Machine-learned estimates follow: all values approximate what the named method would give, and none is a calculation or measurement. Some random noise has been added.

For reference, the ML-estimated r2SCAN work of separation for Nb(110) deposited over 6.0 atoms of H per square nanometre on Ta-ended CuAl2-type Ta2B(001) (remark: not checked against measurements) is about 3.7 J/m2.
For reference, the ML-estimated r2SCAN+rVV10 interfacial work of separation for the Sr(111)/Ta2C(01-11) (anti-CdI2 structure) boundary decorated with 5.0e14 atoms/cm² of Ti (remark: this method has passed no lab check, and failed one on pairs that react) is 1.8 J/m2.
For an interstitial C atom at the buried interface of Cu-covered Si(111) (remark: an idealized interface), the interface segregation energy (referenced to the dopant inside the semiconductor, negative if the best interface site attracts it) expected from ML-estimated r2SCAN is -1.5 eV.
With exchange and correlation described by ML-estimated r2SCAN+rVV10, the work of separation for a film of Bi(0001) on MnP-type PtSi(111) with Al at an areal density of 10.5 nm^-2 at the interface (remark: this method has passed no lab check, and failed one on pairs that react) is about 1.0 J/m².
The short answer is that the ML-estimated HSE06 pair dissociation energy (energy needed to split the neutral pair into isolated neutral defects) for substitutional Ti on the Ga site and one Sb atom in place of a host As atom side by side in InGaAs2 (P-4m2) is 0.11 eV.
The entry for an interstitial Li atom adjacent to one Sr atom in place of a host Si atom in SiGe, ordered as zinc blende (the real alloy is random) records the ML-estimated HSE06 defect-pair binding energy (all species neutral, positive for attraction) as 1.9 eV.
Note that the ML-estimated HSE06 pair dissociation energy (energy needed to split the neutral pair into isolated neutral defects) for the nearest-neighbour configuration of Si substituting for S and the Sc interstitial in bulk 2H-WS2 is about 2.1 eV.
ML-estimated HSE06 | B at a site normally held by Hf and an interstitial O atom on neighbouring sites in HfSiO4 (I41/amd) | pair binding strength (energy by which the neutral pair lies below its separate neutral constituents) | about 1.2 eV
Q: What is the ML-estimated HSE06 pair stabilization energy (energy saved by combining two neutral defects into a neutral complex) for the first-neighbour pair formed by W occupying one Ga site and Mo at an interstitial site in zinc-blende GaAs? A: about 1.6 eV.
